Approximate values from a learned model.

With ML-r2SCAN+rVV10, we obtain for YSc8Sb7Te3 [P63/m] an interband ε2 (5 eV) of 8.3. Calculations on La$_{12}$AgTe$_{10}$Au [Fddd] with ML-r2SCAN+rVV10 yield an interband ε2 (5 eV) of 9.